Estimated by a model fitted to DFT

Q: What does surrogate HSE06 give for a complex of a Hf atom at an interstitial site and an extra, interstitial N atom in monoclinic HfO2 [P21/c]?
A: The binding energy for all-neutral constituents is 6.2 eV.